Machine-learning estimates, not calculations

When P4/mmm MnPd(001) on Pm-3m YZn(100) is calculated with ML-r²SCAN+rVV10, the interfacial work of separation is 3.2 J/m2. We ran ML-r²SCAN+rVV10 on an IrGe(001)/MoSe2(0001) stack (remark: this method failed a lab check: work of separation) and found that its interfacial work of separation is 0.56 J/m2. When a film of La(111) on Zr-terminated SrZrO3(101) is calculated with ML-r²SCAN+rVV10 (remark: this method failed a lab check: a work of adhesion's change between two substrates), the interfacial work of separation is 1.71 J/m2. We ran ML-r²SCAN+rVV10 on a film of Ce(001) on NiSi2(111) (remark: this method has passed no lab check, and failed one on pairs that react) and found that its interfacial work of separation is 3.21 J/m2. We ran ML-r²SCAN+rVV10 on a NiGe(001)/Pd2B(110) stack and found that its interfacial work of separation is 2.4 J/m2. When a bcc W(110)/Cu2CdSiTe4(103) stack is calculated with ML-r²SCAN+rVV10 (remark: this method failed a lab check: work of separation), the interfacial work of separation is 2.37 J/m2. When P63mc CdSe(11-20) on I41/a CaWO4(001) is calculated with ML-r²SCAN+rVV10, the interfacial work of separation is 0.54 J/m2. We ran ML-r²SCAN+rVV10 on Fm-3m TiN(100) on Ia-3 Ho2O3(110) (remark: this method failed a lab check: work of separation) and found that its interfacial work of separation is 1.79 J/m2.